TmTl(100) on top of FeAs2(101) was studied in ML-r²SCAN+rVV10 with HSE06 band edges (remark: this method failed a lab check; 4f levels left out), where its electron barrier equals 0.76 eV.
Si-Mg-O-N glass (cation ratio Si:Mg = 95:5, N/(N+O) = 0.37) was studied in ML-hybrid DFT (HSE06) (remark: a learned potential made the glass), where its predicted gap with tail states equals 4.56 eV.
Pt(111) on top of Ag2ZnSnS4(103) was studied in ML-r²SCAN+rVV10 with HSE06 band edges (remark: this method failed a lab check), where its electron barrier equals 0.51 eV.
the LaLuO3/LaAlxLu1−xO3 (x = 0.25) interface, (001) orientation, at the in-plane lattice constant of NaTaO3 was studied in an ML model of a dielectric-dependent hybrid + spin-orbit coupling (remark: this method failed a lab check), where its hole barrier from the first layer into the second equals -0.01 eV.
the (001) ordered Rb0.25K0.5Li0.25Ge0.75Si0.25 surface [#19] was studied in ML-DFT (r2SCAN), where its ionization potential equals 2.35 eV.
Within ML-r²SCAN+rVV10, Fe3As [Pm-3n] is found to have a bulk modulus of 153 GPa.
AlN(000-1) covered by Ta2Se was studied in ML-r²SCAN with HSE06 band edges (remark: this method failed a lab check), where its electron barrier equals 3.00 eV.
A single copper impurity atom in aluminum was studied in ML-DFT (r2SCAN), where its heat of solution from its element equals -0.09 eV.
Within ML-hybrid DFT (HSE06), the (1-10) surface of Ba7Pb(BO3)6 [P-1] (from the bulk band edges) is found to have an ionization potential of 5.60 eV.
the In0.125Al0.4375Ga0.4375As/ZnSe1−xTex (x = 0.125) interface, (001) orientation, at the in-plane lattice constant of In0.3125Ga0.6875As was studied in ML-HSE06 + spin-orbit coupling (remark: this method failed a lab check), where its hole barrier from the first layer into the second equals 0.48 eV.
LuCsS2 [#166] was studied in ML-hybrid DFT (HSE06), where its electronic permittivity equals 4.57.
Within ML-DFT (r2SCAN), Al0.37Y0.36Si0.27Ox glass (remark: a learned potential made the glass) is found to have a formation energy of -3.34 eV/atom.
Within ML-r²SCAN+rVV10, the (110) surface of NiPt3 [I4/mmm] is found to have a work function of 5.26 eV.
Within ML-r²SCAN with HSE06's shift, amorphous Hf32Y32Al19Si17 oxide (remark: a learned potential made the glass; this method failed a lab check) is found to have a predicted Tauc gap of 5.83 eV.
Be3Cr in contact with Al2O3 was studied in ML-DFT (r2SCAN) (remark: a learned potential made the glass; this method failed a lab check), where its effective work function equals 3.78 eV.
Ir5Ge3 [#166] was studied in ML-DFT (r2SCAN), where its predicted band gap equals 0.00 eV.